# Learned estimates of DFT results for materials that may not exist

| compound | space group | functional | remark | predicted bandgap [eV] |
|---|---|---|---|---|
| CuRhSb₄ | P2/m, no. 10 | ML-hybrid DFT (HSE06) | - | 0.00 |
| ScIrS₃ | P1̄, no. 2 | ML-hybrid DFT (HSE06) | - | 1.58 |
| Na3Nd6Nb6Ga2Os3O36 | Cc | ML-hybrid DFT (HSE06) | 4f levels left out | 2.10 |
| NiPtF₆ | R3̄, no. 148 | ML-GW (G₀W₀@r2SCAN) | - | 4.47 |
| LuZr₃F₁₅ | R3m, no. 160 | ML-hybrid DFT (HSE06) | - | 8.21 |
| Hg4AsSe4S2 | P212121 | ML-HSE06+D3 | - | 1.26 |
| CaZnSi₂P₄ | I4̄, no. 82 | ML-DD-r2SCANH with spin-orbit coupling | - | 1.75 |
| S₄N₄Te | C2/m, no. 12 | ML-hybrid DFT (HSE06) | - | 1.53 |
| W₈N₂₃ | P2/c, no. 13 | ML-hybrid DFT (HSE06) | - | 0.00 |
| BaCu₈Mg₂V₆O₂₆ | Pm, no. 6 | ML-hybrid DFT (HSE06) | - | 3.29 |
| Ni₂NbO₅ | Pbcn, no. 60 | ML-hybrid DFT (HSE06) | - | 2.06 |
| Nb₇H₅Ta₃O₂ | P1̄, no. 2 | ML-hybrid DFT (HSE06) | - | 0.00 |
| ThIr₂Ge₂ | I4/mmm, no. 139 | ML-hybrid DFT (HSE06) | - | 0.00 |
| Li3Mn4CrSb2O14 | P3m1 | ML-GW (G₀W₀@r2SCAN) | - | 1.75 |
| LaZnNiO | P4/nmm, no. 129 | ML-hybrid DFT (HSE06) | - | 0.00 |
| C₇H₄OCl₂ | P2₁, no. 4 | ML-DD-RSH-CAM with spin-orbit coupling | - | 5.45 |
| GeB₄CF₁₂ | I4/mmm, no. 139 | ML-hybrid DFT (HSE06) | - | 7.54 |
| RbAgSnBi₂ | P3m1, no. 156 | ML-hybrid DFT (HSE06) | - | 0.00 |
| Mn₃FeS₆ | R3̄, no. 148 | ML-hybrid DFT (HSE06) | - | 0.00 |
| HgGa₄As₄S | R3m, no. 160 | ML-GW (G₀W₀@r2SCAN) | - | 1.11 |
| SmNiAsO | P4/nmm, no. 129 | ML-hybrid DFT (HSE06) | 4f levels left out | 0.00 |
| hafnium tungstate (HfW₂O₈) | C2/m, no. 12 | ML-G0W0 with spin-orbit coupling | - | 5.63 |
| ZrCoSn | P6̄2m, no. 189 | ML-hybrid DFT (HSE06) | - | 0.00 |
| Pt₆GeTe₂ | I4mm, no. 107 | ML-hybrid DFT (HSE06) | - | 0.00 |
| LiCu₇Ga₈Te₁₆ | I4̄, no. 82 | ML-HSEsol | - | 1.46 |
| KAg₃TiSe₄ | P4̄3m, no. 215 | ML-hybrid DFT (HSE06) | - | 2.16 |
| Bi₂Zr₅S₁₃ | P1̄, no. 2 | ML-hybrid DFT (HSE06) | - | 1.79 |
| Zr(TeO₃)₂ | C2/m, no. 12 | ML-hybrid DFT (HSE06) | - | 4.28 |
| rhenium selenide sulfide (ReSeS) | C2/c, no. 15 | ML-GW (G₀W₀@r2SCAN) | - | 1.41 |
| HfTiAsP | P-3m1 | ML-hybrid DFT (HSE06) | - | 0.00 |
| C₂₂H₃₀N₂O₁₂ | P1̄, no. 2 | ML-hybrid DFT (HSE06) | - | 3.90 |
| V₂NbO₄ | I4/mmm, no. 139 | ML-hybrid DFT (HSE06) | - | 0.04 |